Compound & Symmetry & Functional & Remark & Result \\
\hline
CuInZn₃Zr & F-43m & ML-r²SCAN & - & formation energy -0.17 eV/atom \\
AlSb/In0.4375Al0.4375Ga0.125As on ZnTe(001) & - & ML-HSE06 with spin–orbit coupling & this method failed a lab check & electron barrier from the first layer into the second -0.82 eV \\
Rh₄Au₄Sc₃ & I-43m & ML-r²SCAN & - & estimated band gap 0.00 eV \\
amorphous Ge₄₃As₃₂Se₂₅ & - & ML-r2SCAN+rVV10 & a learned potential made the glass & density 4.90 g/cm³ \\